Estimates for ideal, clean interfaces

| Compound | Method | Remark | Work of separation [J/m^2] |
|---|---|---|---|
| P63mc InN(10-10) on Pbca ZnAs(001) | ML-predicted r2SCAN+rVV10 | - | 1.78 |
| I4/mcm V5Si3(110) deposited on P-31m Ta2N(0001) | ML-predicted r2SCAN+rVV10 | - | 5.15 |
| Ce(001) on BaWO4(001) (scheelite structure) | ML-predicted r2SCAN+rVV10 | this method failed a lab check: a work of adhesion's change between two substrates | 1.03 |
| P63/mmc Ru(0001) deposited on P63/mmc Lu(10-10) | ML-predicted r2SCAN+rVV10 | - | 4.27 |
| I4/m Nb4N5(100) deposited on Cmcm YSi(001) | ML-predicted r2SCAN+rVV10 | - | 2.04 |
| Pm-3n Nb3Pt(110) deposited on C2/m TaSb2(001) | ML-predicted r2SCAN+rVV10 | - | 3.8 |
| I-4 Zr3Te(100) deposited on Pm-3m NdCd(110) | ML-predicted r2SCAN+rVV10 | - | 2.27 |
| HfO2(001) (baddeleyite type) with a La(001) overlayer | ML-predicted r2SCAN+rVV10 | this method failed a lab check: a work of adhesion's change between two substrates | 2.16 |
| P6222 NbSi2(0001) deposited on R-3m Sr3V2O8(0001) | ML-predicted r2SCAN+rVV10 | this method failed a lab check: work of separation | 0.93 |
| P6/mmm LaZn5(10-10) on Pm-3m NdCd(100) | ML-predicted r2SCAN+rVV10 | - | 2.48 |
| P42/mnm TiO2(110) deposited on Fm-3m K2PdCl6(111) | ML-predicted r2SCAN+rVV10 | - | 0.26 |
| P6/mmm YGa2(11-20) on Pm-3n Mo3Ge(111) | ML-predicted r2SCAN+rVV10 | - | 3.66 |
| Pnma NiSi(001) deposited on P21/m TaS3(10-1) | ML-predicted r2SCAN+rVV10 | - | 1.15 |
| Fd-3m Ge(111) deposited on Fm-3m Li2Te(111) | ML-predicted r2SCAN+rVV10 | - | 0.65 |
| Pm-3n Nb3Pt(111) deposited on Pnma CuSbS2(001) | ML-predicted r2SCAN+rVV10 | this method failed a lab check: work of separation | 3.49 |
| Cmcm ZrSi(010) deposited on Pnma NiSi(111) | ML-predicted r2SCAN+rVV10 | - | 3.01 |
| P213 CoSi(110) deposited on Fm-3m KCl(100) | ML-predicted r2SCAN+rVV10 | this method failed a lab check: work of separation | 0.32 |
| P213 RuSi(100) deposited on C2/c Y2GeO5(110) | ML-predicted r2SCAN+rVV10 | - | 1.6 |
| Fm-3m TaC(100) on Pm-3m ScPd3(110) | ML-predicted r2SCAN+rVV10 | - | 2.64 |
| P6/mmm TaB2(0001) deposited on R-3m B6As(0001) | ML-predicted r2SCAN+rVV10 | this method failed a lab check: work of separation | 4.79 |
| P3121 IrGe4(10-11) deposited on Fm-3m Co2FeAl(110) | ML-predicted r2SCAN+rVV10 | - | 2.73 |
| C(001) (diamond type) with a Pt(111) overlayer | ML-predicted r2SCAN+rVV10 | this method failed its lab check | 4.13 |
| Pm-3m ErMg(110) on P63/mmc Be(10-10) | ML-predicted r2SCAN+rVV10 | - | 2.61 |
| Fm-3m K2Pt(111) deposited on Fm-3m CaF2(111) | ML-predicted r2SCAN+rVV10 | - | 0.27 |
| Pm-3m YbHg(110) deposited on I41/a CaZnF4(001) | ML-predicted r2SCAN+rVV10 | this method failed a lab check: work of separation | 1.41 |
| Pnma Nb2C(100) deposited on C2/c LiTa3O8(110) | ML-predicted r2SCAN+rVV10 | this method failed a lab check: work of separation | 1.71 |
| Pm-3n V3Sb(100) deposited on Pnma TiSi(210) | ML-predicted r2SCAN+rVV10 | - | 3.65 |
| Im-3m Cs(110) on R-3m CuAlO2(01-12) | ML-predicted r2SCAN+rVV10 | this method failed a lab check: work of separation | 0.57 |
| B-type pentoxide-structured Nb2O5(111) with an Al(111) overlayer | ML-predicted r2SCAN+rVV10 | this method failed a lab check: a work of adhesion's change between two substrates | 1.1 |
| I4/mcm Ta2Si(211) deposited on Fm-3m NbN(100) | ML-predicted r2SCAN+rVV10 | - | 2.83 |
| P63/mmc Na3Sb(0001) deposited on Pnma GdGaO3(110) | ML-predicted r2SCAN+rVV10 | - | 1.09 |
| P6/mmm BaAg5(10-10) deposited on Fm-3m LaSe(100) | ML-predicted r2SCAN+rVV10 | - | 1.06 |